At the ML-r²SCAN+rVV10 level, C12H11HgI2N3O2 (P-1) shows an electron effective mass of 4 m0.